Surrogate-model predictions

The Ti-P pair (Ti_Ga–P_N) in wurtzite GaN [P6₃mc] was studied in estimated HSE06, where its association energy (P_N× + Ti_Ga× ⇌ (P_N–Ti_Ga)×, energy released on pairing) equals 0.19 eV.

The Ni-Cu pair (Niᵢ–Cuᵢ) in diamond cubic Si was studied in ML-predicted HSE06, where its association energy (EF at the VBM, energy released on pairing) equals 0.12 eV.

Within estimated HSE06, the Co-Ge pair (Coᵢ–Ge_Si) in 4H-CSi is found to have an association energy (EF at the CBM, energy released on pairing) of 0.06 eV.

The vacancy-Br pair (Vac_Al–Br_N) in wurtzite AlN [P6₃mc] was studied in ML-estimated HSE06, where its association energy (Br_N• + Vac_Al′′′ ⇌ (Br_N–Vac_Al)′′, energy released on pairing) equals 3.95 eV.

The Cu-Be pair (Cuᵢ–Be_Al) in corundum (Al₂O₃) was studied in estimated HSE06, where its association energy (Be_Al′ + Cuᵢ• ⇌ (Be_Al–Cuᵢ)×, energy released on pairing) equals 1.1 eV.

Within ML-predicted HSE06, As on Hf's site next to Mg on Hf's site in monoclinic HfO2 [P21/c] is found to have an association energy (neutral pair from neutral constituents, energy released on pairing) of 2.64 eV.

Within estimated HSE06, the Sb-Mn pair (Sb_Hf–Mn_Zr) in ordered Hf₀.₅Zr₀.₅O₂ [Pc] (chemically ordered alloy) is found to have an association energy (Mn_Zr• + Sb_Hf• ⇌ (Mn_Zr–Sb_Hf)••, energy released on pairing) of 0.05 eV.